Predictions of a model fitted to DFT for possibly hypothetical materials (not calculations)

We ran ML-r²SCAN+U on strontium metaphosphate (space group P-3) (remark: without LO-TO splitting) and found that its highest Γ-point phonon frequency is 1215 1/cm.
When BiIn2LuO8 (space group Cmmm) is calculated with ML-r2SCAN (remark: without LO-TO splitting), the highest Γ-point phonon frequency is 726 1/cm.
When AlIn2GaFe4O12 (space group P21/m) is calculated with ML-r2SCAN (remark: without LO-TO splitting), the highest Γ-point phonon frequency is 760 1/cm.
We ran ML-r²SCAN+rVV10 on Ca2MgSb2 (space group Cmc21) (remark: without LO-TO splitting) and found that its highest Γ-point phonon frequency is 279 1/cm.
When Ba3Al2As4 (space group Pnma) is calculated with ML-HSEsol (remark: without LO-TO splitting), the highest Γ-point phonon frequency is 367 1/cm.
We ran ML-PBEsol+U on V3CrP2O12 (space group C2) (remark: without LO-TO splitting) and found that its highest Γ-point phonon frequency is 1116 1/cm.
When manganese orthosilicate (space group Pbam) is calculated with ML-r²SCAN+U (remark: without LO-TO splitting), the highest Γ-point phonon frequency is 757 1/cm.
When SrZn2As2 (space group P-3m1) is calculated with ML-r2SCAN (remark: without LO-TO splitting), the highest Γ-point phonon frequency is 197 1/cm.
When Ti5CoNi4 (space group P4/mmm) is calculated with ML-r2SCAN (remark: without LO-TO splitting), the highest Γ-point phonon frequency is 301 1/cm.
When GaV3O9 (space group C2/m) is calculated with ML-r²SCAN+U (remark: without LO-TO splitting), the highest Γ-point phonon frequency is 1046 1/cm.
When Sb2MnSeO8 (space group P2/m) is calculated with ML-r²SCAN+U (remark: without LO-TO splitting), the highest Γ-point phonon frequency is 774 1/cm.
We ran ML-r2SCAN on YGa2S4 (space group P2/m) (remark: without LO-TO splitting) and found that its highest Γ-point phonon frequency is 384 1/cm.
We ran ML-PBEsol+U on La2NiIrO6 (space group R3) (remark: without LO-TO splitting) and found that its highest Γ-point phonon frequency is 662 1/cm.
We ran ML-r2SCAN on Y6Ta9As3C2S19 (space group I4mm) (remark: without LO-TO splitting) and found that its highest Γ-point phonon frequency is 683 1/cm.
When C20H14F4I2N4O2 (space group P-1) is calculated with ML-r²SCAN+rVV10 (remark: without LO-TO splitting), the highest Γ-point phonon frequency is 3143 1/cm.
We ran ML-r2SCAN on lithium aluminate (space group R-3m) (remark: without LO-TO splitting) and found that its highest Γ-point phonon frequency is 704 1/cm.